Machine-learning estimates, not calculations

estimated r2SCAN predicts that Al on interstitial sites, q = +3 in ZnTe (zinc-blende) has a migration enthalpy of 0.91 eV.
ML-estimated HSE06 gives Hf migration by the interstitial mechanism in Al2O3 (C2/m) (θ-phase, charge +1) a migration barrier of 1.73 eV.
ML-HSE06 predicts that diffusing As interstitials carrying total charge 0 in SiC (4H) has an energy barrier for diffusion (excluding formation) of 1.72 eV.
surrogate r2SCAN predicts that Co(i) in the +3 charge state in ZrO2 (P42/nmc) (tetragonal) has an activation energy for migration of 2.79 eV.
ML-r2SCAN gives the -2 state of Zn-site Sr with an adjacent Zn vacancy in ZnO (wurtzite) a diffusion barrier of 1.48 eV.
ML-estimated r2SCAN predicts that interstitially diffusing Fe in the +3 charge state in rutile TiO2 has a migration enthalpy of 1.19 eV.
estimated r2SCAN gives Ti migration by the interstitial mechanism in GaN (P63mc) (wurtzite, charge +4) a migration energy of 1.62 eV.
ML-estimated r2SCAN gives Ca atom at an interstitial site carrying total charge +2 in BAs (zinc-blende) a kinetic barrier to long-range diffusion of 2.02 eV.